Estimates for ideal, clean interfaces

When TiSi2(111) (Fddd)/CsPbF3(100) is calculated with ML-estimated r2SCAN+rVV10 (remark: this method failed a lab check: work of separation), the work of separation is 0.66 J/m2.
When LaNbO4(110)/ZnSb(001) is calculated with ML-estimated r2SCAN+rVV10, the work of separation is 0.4 J/m2.
We ran ML-estimated r2SCAN+rVV10 on Pm-3m ScRh3(111) on P-6m2 NbN(10-10) and found that its work of separation is 3.07 J/m2.
We ran ML-estimated r2SCAN+rVV10 on Fe(110)/NiTe2(0001) and found that its work of separation is 2.19 J/m2.
We ran ML-estimated r2SCAN+rVV10 on Hf5Si3(0001)/CuAu(110) and found that its work of separation is 3.75 J/m2.
When Y2C(0001)/YGa2(10-11) is calculated with ML-estimated r2SCAN+rVV10, the work of separation is 2.14 J/m2.
We ran ML-estimated r2SCAN+rVV10 on TaB2(0001)/TaSb2(10-1) and found that its work of separation is 2.7 J/m2.